Estimates, from a fitted model

Columns: ML-estimated band gap [electronvolts]; ML-estimated enthalpy of formation ΔH_f [eV/atom]; ML-estimated polycrystalline shear modulus [GPa]
CuPr₂KS₄ 1.85 -1.9 27
Mn₄P₂Br₃ 2.16 -0.8 17
Sr₂Ba₀.₄Eu₀.₆Te₃ 2.37 -2.0 21
La₀.₉Nd₂.₁AlS₆ 2.22 -2.1 36
Cs₂Gd₀.₀₅Dy₀.₉₅Cu₃Te₄ 1.25 -0.9 16
BaKVS4 2.00 -1.5 11
Cu₂MgGd₂GeS₇ 2.33 -1.4 34
PIO (Pmmn, #59) 2.93 -0.9 10